Machine-learning estimates, not calculations

- beta-Ga2O3 (C2/m), Si on O's site next to interstitial Mn: ML-predicted HSE06 (remark: shallow levels aren't counted) CBM-referenced depth of ε(+3/+2) 2.32 eV